## monoclinic NbAs$_{2}$(001)/orthorhombic antiperovskite Sr$_{3}$SiO(100) Schottky contact
ML-r2SCAN+rVV10 with HSE06 band edges results
remark: this method failed a lab check
electron barrier: 0.74 eV